# Neural-network predictions for possibly hypothetical materials (not first-principles results)

We ran ML-r2SCAN meta-GGA on a neutral oxygen-site vacancy in monoclinic Ir1 O6 Pd1 Ra2 [No. 14] (O-rich) and found that its formation energy is 2.51 eV.